Formula	Symmetry	Case	Functional	Remark	Result
Ba2MnS3F2	Pnma	-	ML-r²SCAN	-	compression modulus 43.4 GPa
Co-Be-Ga compound CoBe4Ga	F-43m	Li replacing Be	ML-HSE06	further charges may be stable	acceptor ionization energy (0/1-) 0.04 eV
copper	P63/mmc	gallium dissolved at low concentration	ML-r²SCAN+rVV10	-	heat of solution with respect to the pure elemental solute -0.43 eV
C13H11CuTbO4	Cc	-	ML-r²SCAN+rVV10	-	m_h* 16.1 m₀
Sc2OCl2	C2/m	-	ML-r²SCAN+rVV10	-	m_e* 3.3 m₀
YGa6/O-terminated diamond(111) Schottky junction	-	-	ML-r²SCAN with HSE06 band edges	this method failed a lab check	Φ_Bn 4.39 eV
strontium lutetium oxide (Sr3Lu2O6)	I4/mmm	(114) slab, from the bulk band edges	ML-r²SCAN	-	IP 3.79 eV
IrF3(11-20)/TmN(100) stack, coincidence cell 2	-	-	ML-r²SCAN+rVV10 with HSE06 band edges	4f levels left out	valence band offset (IrF3 relative to TmN) -0.71 eV
GaP0.5625Sb0.4375/In0.5Ga0.5P on GaAs(001)	-	-	ML-HSE06+SOC	this method failed a lab check	valence band offset (GaP0.5625Sb0.4375 relative to In0.5Ga0.5P) 0.79 eV
neodymium platinum silicide (NdPtSi)	I41md	-	ML-r²SCAN	-	ρ(300 K) 79 μΩ-cm
Ti3SiTc3Sn16Mo	R32	neutral Ti vacancy defect, under titanium-rich conditions	ML-r²SCAN	-	E_form 1.84 eV
SiRhGa2	I4mm	neutral Si vacancy, Si-rich	ML-r²SCAN	-	E_form 0.23 eV
Y-Tc-Sn compound YTcSn4	I4/mcm	(211) slab	ML-r²SCAN	-	γ_surf 0.98 J/m^2
(102) chromous bromide surface	I4/mmm	from the bulk band edges	ML-HSE06	-	IP 6.60 eV
calcium manganese silicide (CaMnSi)	P4/nmm	one manganese and one silicon atom with their lattice sites swapped, charge: 0	ML-r²SCAN+rVV10	-	formation energy of a close antisite pair 3.03 eV
gallium sulfide (Ga2S5)	C2/c	-	an ML model of a calculation of effective masses (r²SCAN on HSE06+D3's structure, without spin-orbit coupling)	-	average hole effective mass 1.81 m₀